formula, functional, remark, result
"interface of Y0.5Bi0.5InO3 with CaHfO3, strained to PbSnO3 (001)", an ML model of a dielectric-dependent hybrid with spin–orbit coupling, this method failed a lab check, valence-band edge of Y0.5Bi0.5InO3 above that of CaHfO3 1.17 eV
PbHf0.5Sn0.5O3/SrZrO3 on LaLuO3(001), an ML model of a dielectric-dependent hybrid with spin–orbit coupling, this method failed a lab check, valence-band edge of PbHf0.5Sn0.5O3 above that of SrZrO3 0.96 eV
K0.5Ag0.5NbO3/Sr0.5Pb0.5TiO3 on BiScO3(001), an ML model of a dielectric-dependent hybrid with spin–orbit coupling, this method failed a lab check, valence-band edge of K0.5Ag0.5NbO3 above that of Sr0.5Pb0.5TiO3 -0.53 eV
"interface of PbHf0.5Ge0.5O3 with BaZr0.5Ge0.5O3, strained to SrTiO3 (001)", an ML model of a dielectric-dependent hybrid with spin–orbit coupling, this method failed a lab check, valence-band edge of PbHf0.5Ge0.5O3 above that of BaZr0.5Ge0.5O3 1.11 eV
"interface of SrSn0.25Ti0.75O3 with PbSn0.25Ti0.75O3, strained to AgTa0.25Sb0.75O3 (001)", an ML model of a dielectric-dependent hybrid with spin–orbit coupling, this method failed a lab check, valence-band edge of SrSn0.25Ti0.75O3 above that of PbSn0.25Ti0.75O3 -1.09 eV
"interface of Ba0.5Pb0.5SnO3 with SrZr0.75Hf0.25O3, strained to CaZr0.5Ge0.5O3 (001)", an ML model of a dielectric-dependent hybrid with spin–orbit coupling, this method failed a lab check, valence-band edge of Ba0.5Pb0.5SnO3 above that of SrZr0.75Hf0.25O3 0.50 eV
"interface of β-InGaO3 with β-(Al0.375Ga0.625)2O3, strained to β-In1.5Lu0.5O3 (−201)", an ML model of a dielectric-dependent hybrid with spin–orbit coupling, this method failed a lab check, valence-band edge of β-InGaO3 above that of β-Al0.75Ga1.25O3 0.26 eV
"interface of PbHfO3 with KTa0.5Nb0.5O3, strained to BaTiO3 (001)", an ML model of a dielectric-dependent hybrid with spin–orbit coupling, this method failed a lab check, valence-band edge of PbHfO3 above that of KTa0.5Nb0.5O3 0.82 eV
"interface of β-(Al0.375Ga0.625)2O3 with β-Al0.5In0.5GaO3, strained to β-Al0.5In0.25Ga1.25O3 (−201)", an ML model of a dielectric-dependent hybrid with spin–orbit coupling, this method failed a lab check, valence-band edge of β-Al0.75Ga1.25O3 above that of β-Al0.5In0.5GaO3 -0.46 eV
"interface of β-AlGaO3 with β-AlIn0.25Ga0.75O3, strained to β-Ga2O3 (010)", an ML model of a dielectric-dependent hybrid with spin–orbit coupling, this method failed a lab check, valence-band edge of β-AlGaO3 above that of β-AlIn0.25Ga0.75O3 0.08 eV
"interface of β-Al0.25In0.5Ga1.25O3 with β-Al0.75In0.25GaO3, strained to β-Ga2O3 (−201)", an ML model of a dielectric-dependent hybrid with spin–orbit coupling, this method failed a lab check, valence-band edge of β-Al0.25In0.5Ga1.25O3 above that of β-Al0.75In0.25GaO3 0.33 eV
"interface of PbHfO3 with La0.5Bi0.5InO3, strained to SrHf0.75Ti0.25O3 (001)", an ML model of a dielectric-dependent hybrid with spin–orbit coupling, this method failed a lab check, valence-band edge of PbHfO3 above that of La0.5Bi0.5InO3 0.11 eV
"interface of SrZrO3 with SrSnO3, strained to SrZrO3 (001)", an ML model of a dielectric-dependent hybrid with spin–orbit coupling, this method failed a lab check, valence-band edge of SrZrO3 above that of SrSnO3 0.05 eV
PbZr0.5Ti0.5O3/Ba0.5Sr0.5Hf0.25Ti0.75O3 on SrTiO3(001), an ML model of a dielectric-dependent hybrid with spin–orbit coupling, this method failed a lab check, valence-band edge of PbZr0.5Ti0.5O3 above that of Ba0.5Sr0.5Hf0.25Ti0.75O3 1.00 eV
"interface of β-(Al0.75In0.25)2O3 with β-Ga2O3, strained to β-Al0.25Ga1.75O3 (001)", an ML model of a dielectric-dependent hybrid with spin–orbit coupling, this method failed a lab check, valence-band edge of β-Al1.5In0.5O3 above that of β-Ga2O3 -0.24 eV
"interface of SrSnO3 with BiLuO3, strained to PrScO3 (001)", an ML model of a dielectric-dependent hybrid with spin–orbit coupling, this method failed a lab check, valence-band edge of SrSnO3 above that of BiLuO3 -1.73 eV
"interface of Ba0.5Pb0.5SnO3 with LaInO3, strained to BaZrO3 (001)", an ML model of a dielectric-dependent hybrid with spin–orbit coupling, this method failed a lab check, valence-band edge of Ba0.5Pb0.5SnO3 above that of LaInO3 -0.05 eV
"interface of BaSnO3 with LaScO3, strained to SrTiO3 (001)", an ML model of a dielectric-dependent hybrid with spin–orbit coupling, this method failed a lab check, valence-band edge of BaSnO3 above that of LaScO3 -0.78 eV
"interface of Sr0.5Pb0.5TiO3 with KNbO3, strained to LaAlO3 (001)", an ML model of a dielectric-dependent hybrid with spin–orbit coupling, this method failed a lab check, valence-band edge of Sr0.5Pb0.5TiO3 above that of KNbO3 1.36 eV
PbTiO3/AgNbO3 on PbTiO3(001), an ML model of a dielectric-dependent hybrid with spin–orbit coupling, this method failed a lab check, valence-band edge of PbTiO3 above that of AgNbO3 0.23 eV
"interface of NaNbO3 with Ba0.5Pb0.5SnO3, strained to LaInO3 (001)", an ML model of a dielectric-dependent hybrid with spin–orbit coupling, this method failed a lab check, valence-band edge of NaNbO3 above that of Ba0.5Pb0.5SnO3 0.24 eV
"interface of BaTiO3 with NaTaO3, strained to PbZrO3 (001)", an ML model of a dielectric-dependent hybrid with spin–orbit coupling, this method failed a lab check, valence-band edge of BaTiO3 above that of NaTaO3 0.31 eV
"interface of LaGa0.5Y0.5O3 with YLuO3, strained to LaAl0.25Sc0.75O3 (001)", an ML model of a dielectric-dependent hybrid with spin–orbit coupling, this method failed a lab check, valence-band edge of LaGa0.5Y0.5O3 above that of YLuO3 -0.39 eV
"interface of SrZrO3 with SrZr0.5Hf0.5O3, strained to PbTiO3 (001)", an ML model of a dielectric-dependent hybrid with spin–orbit coupling, this method failed a lab check, valence-band edge of SrZrO3 above that of SrZr0.5Hf0.5O3 0.03 eV